Mg3Nb4Hg3O12 (space group Pna21) | ML-r2SCAN | hole Frohlich coupling 1.83
BaAs4Se2 (space group Pnma) | ML-r²SCAN+rVV10 and r²SCAN | hole Frohlich coupling 0.98
MgIr2S4 (space group Fd-3m) | ML-r2SCAN | hole Frohlich coupling 0.37
LiRbO (space group C2/m) | ML-r2SCAN | hole Frohlich coupling 9.1
barium carbide (space group C2/c) | ML-r2SCAN | hole Frohlich coupling 7.5
phosphorus monoxide (space group P-3m1) | ML-r2SCAN | hole Frohlich coupling 0.88
CaMg3Ti4O12 (space group R3) | ML-r2SCAN | hole Frohlich coupling 4.8
CaAs4Te2 (space group Pnma) | ML-r²SCAN+rVV10 and r²SCAN | hole Frohlich coupling 0.49
Na6Ge2O7 (space group P21/c) | ML-r2SCAN | hole Frohlich coupling 11.3
Ba5Sr5Te8O2 (space group P21) | ML-r²SCAN+rVV10 and r²SCAN | hole Frohlich coupling 2.80
BaAgBiS3 (space group P21/m) | ML-r²SCAN+rVV10 and r²SCAN | hole Frohlich coupling 3.8
RbK2TbV2O8 (space group P-3m1) | ML-r2SCAN | hole Frohlich coupling 8.6
Be2Cd4Te3Se3 (space group C2) | ML-r²SCAN+rVV10 and r²SCAN | hole Frohlich coupling 0.79
Ba3(GdO3)(PO4) (space group P63mc) | ML-r2SCAN | hole Frohlich coupling 7.5
In(SO3)I (space group P21/c) | ML-r2SCAN | hole Frohlich coupling 5.0
SiAsN3 (space group P21) | ML-r2SCAN | hole Frohlich coupling 1.77
ErSeBr (space group Pmmn) | ML-r²SCAN+rVV10 and r²SCAN | hole Frohlich coupling 2.04
Ba3ZnSnWO9 (space group P63mc) | ML-r2SCAN | hole Frohlich coupling 5.7
ordered Hg0.25Zn0.75Te (space group Pm) | ML-r²SCAN+rVV10 and r²SCAN | hole Frohlich coupling 0.59
BaZn2V2S8 (space group P-3) | ML-r2SCAN | hole Frohlich coupling 2.21
ZrPtSn (space group P4/ncc) | ML-r²SCAN+rVV10 and r²SCAN | hole Frohlich coupling 0.239
Al6Ga6AsP3N8 (space group P-1) | ML-r2SCAN | hole Frohlich coupling 0.87
GaTeBr (space group Pnma) | ML-r²SCAN+rVV10 and r²SCAN | hole Frohlich coupling 1.38
Mg2BeO3 (space group Imm2) | ML-r2SCAN | hole Frohlich coupling 4.0